## glassy 28.1La₂O₃–15.8Y₂O₃–30.2HfO₂–25.9SiO₂ (mol%)
ML-r2SCAN with HSE06's shift results
remark: a learned potential made the glass; this method failed a lab check
predicted Tauc gap: 5.63 eV

## a-Se$_{0.35}$Ge$_{0.34}$As$_{0.31}$
ML-r2SCAN with HSE06's shift results
remark: a learned potential made the glass; this method failed a lab check
predicted Tauc gap: 0.88 eV

## a-As$_{0.39}$Se$_{0.35}$S$_{0.26}$
ML-r2SCAN with HSE06's shift results
remark: a learned potential made the glass; this method failed a lab check
predicted Tauc gap: 1.72 eV

## amorphous hafnium yttrium aluminum lanthanum oxynitride (Y/(Hf+Y+Al+La) = 0.28, Al/(Hf+Y+Al+La) = 0.24, La/(Hf+Y+Al+La) = 0.11, N/(N+O) = 0.5)
ML-r2SCAN with HSE06's shift results
remark: a learned potential made the glass; this method failed a lab check
predicted Tauc gap: 3.42 eV

## a-Al$_{0.68}$Ca$_{0.32}$O$_{1.34}$
ML-r2SCAN with HSE06's shift results
remark: a learned potential made the glass; this method failed a lab check
predicted Tauc gap: 5.46 eV

## amorphous Zr62Al38 oxide
ML-r2SCAN with HSE06's shift results
remark: a learned potential made the glass; this method failed a lab check
predicted Tauc gap: 5.28 eV

## amorphous Si81P11Al8 oxide
ML-r2SCAN with HSE06's shift results
remark: a learned potential made the glass; this method failed a lab check
predicted Tauc gap: 7.65 eV

## amorphous Ge73Zr18Bi9 oxide
ML-r2SCAN with HSE06's shift results
remark: a learned potential made the glass; this method failed a lab check
predicted Tauc gap: 4.85 eV